## Pb (111) on top of diamond-type C (001)
ML-r2SCAN+rVV10 with HSE06 band edges results
E_c − E_F at the interface: 4.38 eV

## β-Al0.5In0.5GaO3/β-Al1.25In0.5Ga0.25O3 on β-Al0.25Ga1.75O3(−201)
an ML model of a dielectric-dependent hybrid with spin–orbit coupling results
remark: this method failed a lab check
conduction band offset ΔE_c (positive if lower in β-Al0.5In0.5GaO3): 0.53 eV

## Cr2MoRh6Au2 (R3m)
ML-DFT-PBEsol results
room-temperature resistivity: 36.4 uOhm cm

## Pd3Ge (Pm-3m), (110) surface plane
ML-DFT-r2SCAN results
electron work function: 4.56 eV

## CdAlSbTe (R3m), neutral Cd vacancy (VCd), under cadmium-rich conditions
ML-r2SCAN+rVV10 results
ΔE_f: 2.20 eV

## YbCdS (R-3m)
ML-optB86b-vdW results
ΔE_f: -1.29 eV per atom

## Ba3Zn2Bi2Te2 (P2_12_12)
ML-r2SCAN+rVV10 results
ΔE_f: -1.16 eV per atom

## Sc5MgCo4 (P4/mmm)
ML-DFT-r2SCAN results
bulk modulus K: 78 GPa

## InGaAs (In content 75%)/GaAsSb (Sb content 81.25%) interface on a (110) In0.9375Ga0.0625As substrate
ML-HSE06 with spin–orbit coupling results
remark: this method failed a lab check
valence band offset ΔE_v (positive if lower in GaAs0.1875Sb0.8125): -0.51 eV

## Pd8AuSb2 (C2/m)
ML-DFT-r2SCAN results
predicted E_gap: 0.00 eV

## melt-quenched amorphous Ga0.27Si0.58As0.15
ML-r2SCAN+D3 results
remark: a learned potential made the glass
formation energy: -0.45 eV per atom

## melt-quenched amorphous Ge0.3Sb0.57S0.13
ML-r2SCAN+rVV10 results
remark: a learned potential made the glass
mass per unit volume: 5.54 g cm⁻³

## BaAg2NiF6 (P21/c)
ML-r2SCAN+U results
shear modulus: 14.3 GPa

## melt-quenched amorphous Co0.1Sb0.33Te0.37S0.2
ML-r2SCAN+rVV10 results
remark: a learned potential made the glass
mass per unit volume: 5.37 g cm⁻³

## Tl(HSeO4)2·H2O (P2_1/c)
ML-r2SCAN+rVV10 results
electron effective mass m*: 1.19 m₀

## amorphous Si44Mg35Sc21 oxide
ML-DFT-r2SCAN results
remark: a learned potential made the glass
formation energy: -3.09 eV per atom

## Ba2Sc2(B2O5)(BO3)2 (P-1), (11-3) surface plane
ML-DFT-r2SCAN results
ionization potential (IP): 5.65 eV

## P5O9 (P-1)
ML-DFT-r2SCAN results
shear modulus: 11.3 GPa

## β-Al1.25In0.25Ga0.5O3/β-(Al0.75Ga0.25)2O3 interface on a (010) β-Al1.5Ga0.5O3 substrate
an ML model of a dielectric-dependent hybrid with spin–orbit coupling results
remark: this method failed a lab check
conduction band offset ΔE_c (positive if lower in β-Al1.25In0.25Ga0.5O3): 0.88 eV

## SiGe (110)/Ta2AlC interface
ML-r2SCAN with HSE06 band edges results
remark: this method failed a lab check
E_c − E_F at the interface: 0.46 eV

## α-Ga2O3 (0001)/NbIr3 interface
ML-DFT-r2SCAN results
γ_int: 2.00 J/m²

## W (111) [Im-3m]/tetragonal ZnSiAs2 (100)
ML-r2SCAN+rVV10 results
remark: this method failed a lab check
interface separation energy: 3.27 J/m²

## AuInMoS4 (P2_1/c), In on the Au site (InAu), in the growth environment that most promotes this defect
ML-r2SCAN+rVV10 with HSE06 band edges results
remark: further charges may be stable
midgap formation energy: 1.11 eV

## TaPdPtCu (I-4m2)
ML-DFT-r2SCAN results
predicted E_gap: 0.00 eV

## CuCdPu2O8 (Cmmm)
ML-DFT-r2SCAN results
ΔE_f: -2.09 eV per atom

## Rh(001) on Sr-ended SrHfO3(101) (orthorhombic perovskite structure)
ML-r2SCAN+rVV10 results
remark: this method failed a lab check
work of interfacial separation per unit area: 1.42 J/m²

## Rb3InSb2 (Ibam), interstitial H
an ML model of the study of a defect (r2SCAN+rVV10, against HSE06's band edges) results
remark: further charges may be stable
E_f(defect) at E_F = (E_V + E_C)/2 for the most favorable chemical potentials: 1.16 eV

## ordered GaAs0.5P0.5 (R3m), Ga-site Ge (GeGa), in the growth environment that most promotes this defect
ML-r2SCAN with HSE06 band edges results
remark: further charges may be stable
midgap formation energy: 0.46 eV

## AgZnBSe3 (I-42d)
ML-r2SCAN+rVV10 results
ΔE_f: -0.31 eV per atom

## Cd2SeTe (001)/TiB2 interface
ML-DFT-r2SCAN results
γ_int: 1.95 J/m²

## amorphous Ga45S55
ML-r2SCAN+rVV10 results
remark: a learned potential made the glass
mass per unit volume: 3.69 g cm⁻³

## LaSc3O6 (P6_3/m), (10-10) surface plane
ML-DFT-r2SCAN results
surface energy γ: 1.01 J/m²